These calculated values have been blurred a little, so none is exact.

The table lists the approximate HSE06 hybrid DFT transition level below conduction band (-1/-2) for a pair made of a zinc dopant on a gallium site and a lithium dopant on a gallium site in monoclinic Ga2O3 as 2.0 eV.
The transition level below conduction band (0/-1) for a vacancy of O next to a vacancy of O in wurtzite BeO (P63mc), according to approximate HSE06 hybrid DFT, is about 1.51 eV.
The transition level below conduction band (+1/0) that approximate HSE06 hybrid DFT assigns to a pair made of a vacant nitrogen site and a boron-on-nitrogen antisite in h-BN is 3.1 eV.
Next is a pair made of a vacant carbon site and a vanadium dopant on a silicon site in 4H-SiC, where approximate HSE06 hybrid DFT puts the transition level below conduction band (0/-1) at about 1.09 eV.
